Surrogate-model predictions

We ran ML-r2SCAN+rVV10 on Fm-3m Mg2Si(111) on F-43m GaAs(111)A and found that its work of separation is 1.13 J/m².
When CuZn(110) on TiSi-ended Ti5Si3(10−11) (Mn5Si3 structure) is calculated with ML-r2SCAN+rVV10 (remark: this method has passed no lab check, and failed one on pairs that react), the work of separation is 2.9 J/m².
When hexagonal HfB2(11-20)/cubic Rb2SnCl6(100) is calculated with ML-r2SCAN+rVV10 (remark: this method failed a lab check: work of separation), the work of separation is 0.53 J/m².
We ran ML-r2SCAN+rVV10 on cubic Nb3Pt(110)/cubic YPd3(100) and found that its work of separation is 4.34 J/m².
We ran ML-r2SCAN+rVV10 on Fm-3m LaS(100) on Pnma NiSi(011) and found that its work of separation is 1.88 J/m².
When I4/mcm Ta2B(211) on Pm-3m TiRe(110) is calculated with ML-r2SCAN+rVV10, the work of separation is 5.44 J/m².
When Fd-3m YIr2(111) on P63/mmc ZrNi3(0001) is calculated with ML-r2SCAN+rVV10, the work of separation is 4.29 J/m².
When P6/mmm TaB2(0001) on P63/mmc Mg(0001) is calculated with ML-r2SCAN+rVV10, the work of separation is 3.42 J/m².
When Fm-3m Ni(111) on Fm-3m BaSe(100) is calculated with ML-r2SCAN+rVV10 (remark: this method failed a lab check: work of separation), the work of separation is 1.05 J/m².
When La(111) on TiAl-ended Ti3AlC(111) (antiperovskite structure) is calculated with ML-r2SCAN+rVV10 (remark: this method has passed no lab check, and failed one on pairs that react), the work of separation is 2.52 J/m².
When orthorhombic ScGe2(001)/fcc Al(100) is calculated with ML-r2SCAN+rVV10, the work of separation is 1.86 J/m².
When P213 ZrOS(110) on Fm-3m RbCl(110) is calculated with ML-r2SCAN+rVV10, the work of separation is 0.51 J/m².
We ran ML-r2SCAN+rVV10 on bcc Ta(110)/body-centered tetragonal In(110) and found that its work of separation is 2.72 J/m².
When P-3m1 PdTe2(0001) on F-43m BeTe(111)A is calculated with ML-r2SCAN+rVV10 (remark: this method failed a lab check: work of separation), the work of separation is 0.61 J/m².
We ran ML-r2SCAN+rVV10 on cubic BaMoO3(111)/fcc Pd(110) and found that its work of separation is 3.74 J/m².
We ran ML-r2SCAN+rVV10 on L12 ScRh3(111)/β′-TaRu(110) and found that its work of separation is 5.05 J/m².